GdBi2O6 in P-31m was studied in ML-DFT (r2SCAN), where its imaginary part of the interband dielectric function at 3 eV equals 2.3.